Estimated by a model fitted to DFT

Within ML-estimated HSE06, the nearest-neighbour pair of one N atom in an interstitial position and Y at a site normally held by B in zinc-blende BAs is found to have a charge-conserving binding energy for Y_B(0) + N_i(+1) → Y_B–N_i(+1) of 0.6 eV.
The 0 state of Ru in interstitial configuration in BeO in P63mc (wurtzite) was studied in ML-estimated r2SCAN, where its rate-limiting migration barrier equals 1.05 eV.
Within ML-HSE06, a vacancy of In next to interstitial Na in InGaZnO4 in P2/m (an ordered alloy) is found to have a binding energy (positive if they attract) (v_In(0) + Na_i(+1) → v_In–Na_i(+1)) of 1.13 eV.
A single Mg atom replacing Ge in the first coordination shell of a single P atom replacing Ge in diamond-cubic Ge was studied in ML-HSE06, where its pair binding energy at total charge -1 equals 1.09 eV.